ML-r2SCAN gives Sr3CoAg3Pd (P21/m) an electronic DOS at the Fermi energy of 0.425 per eV per atom.
ML-r²SCAN+rVV10 predicts that Nd$_4$As$_3$Te (Immm, orthorhombic) has an electronic DOS at the Fermi energy of 0.242 per eV per atom.
ML-r2SCAN predicts that HfMnP$_2$ (P6$_3$/mmc, hexagonal) has an electronic DOS at the Fermi energy of 0.349 per eV per atom.
ML-r2SCAN gives Pd$_4$PtNi$_3$ (R-3m, rhombohedral) an electronic DOS at the Fermi energy of 0.94 per eV per atom.
ML-r2SCAN predicts that Ta2ZrS (P1) has an electronic DOS at the Fermi energy of 0.480 per eV per atom.
ML-r2SCAN predicts that Sc4Cu2RuIn (R-3m) has an electronic DOS at the Fermi energy of 0.577 per eV per atom.
ML-r2SCAN gives LaSnNiIn$_2$ (P4/mmm, tetragonal) an electronic DOS at the Fermi energy of 0.421 per eV per atom.
ML-r2SCAN gives CaLa$_2$Cu$_2$Sn$_2$ (R-3m, rhombohedral) an electronic DOS at the Fermi energy of 0.169 per eV per atom.
ML-r2SCAN predicts that Ti$_{15}$TlAgSe$_2$O$_{21}$ (R-3m, rhombohedral) has an electronic DOS at the Fermi energy of 0.243 per eV per atom.
ML-r2SCAN predicts that ordered Hf$_{2.5}$Zr$_{2.5}$Br$_{0.5}$Cl$_{0.5}$N$_6$ (P6$_3$/m, hexagonal) has an electronic DOS at the Fermi energy of 0.154 per eV per atom.
ML-r2SCAN gives SnCu$_{12}$ (I4/mmm, tetragonal) an electronic DOS at the Fermi energy of 0.284 per eV per atom.
ML-r2SCAN gives YScSrAg (P4mm, tetragonal) an electronic DOS at the Fermi energy of 0.84 per eV per atom.